Estimates, from a fitted model

For each compound: ML-estimated Debye temperature [kelvins]; ML-estimated Young's modulus E [GPa]
TbCoB4: 708, 378
Zn₂PbF₆: 308, 77
YAlAu: 276, 127
TaSe₀.₀₂Te₁.₉₈: 164, 60
CHf2Cr: 336, 208
NbPt₂Al: 213, 153
CeLi₂: 193, 18.4
Lu₀.₃₅Sc₀.₆₅CoSi: 441, 207
Na2V2B2O: 510, 141
CeOs₂: 192, 138
Hf₃I₇: 135, 34.4
Ba3Ti2O7: 374, 131
Gd₂V₈Zn₂CrCu₈: 329, 137
CsLa₃InBS₈: 236, 55
Nd₂Pd₂Pb: 189, 77
ZrSnSe2: 215, 62